According to ML-r2SCAN, BaLu on amorphous Al2O3 (remark: a learned potential made the glass; this method failed a lab check) has an effective workfunction Φ_eff of 3.24 eV. According to ML-r2SCAN, a-Al2O3 with a Lu3In overlayer, with 2 interfacial O atoms per nm² (remark: a learned potential made the glass; this method failed a lab check) has an effective workfunction Φ_eff of 3.39 eV. According to ML-r2SCAN, a-SiO2 with a V3Pt overlayer (remark: a learned potential made the glass; this method failed a lab check) has an effective workfunction Φ_eff of 4.22 eV. According to ML-r2SCAN, a-HfSiO4 with a Zr3Ca overlayer (remark: a learned potential made the glass; this method failed a lab check) has an effective workfunction Φ_eff of 3.66 eV. At the ML-r2SCAN level, crystalline PtTa on amorphous Al2O3 with 4.5 O/nm² between them (remark: a learned potential made the glass; this method failed a lab check) shows an effective workfunction Φ_eff of 4.83 eV. At the ML-r2SCAN level, a-ZrO2 with a CoTl overlayer (remark: a learned potential made the glass; this method failed a lab check) shows an effective workfunction Φ_eff of 4.01 eV. At the ML-r2SCAN level, a-HfO2 with a Be3Rh overlayer (remark: a learned potential made the glass; this method failed a lab check) shows an effective workfunction Φ_eff of 3.59 eV. According to ML-r2SCAN, a-HfSiO4 with a crystalline Ta3AlN4 overlayer, with 2 interfacial O atoms per nm² (remark: a learned potential made the glass; this method failed a lab check) has an effective workfunction Φ_eff of 4.83 eV.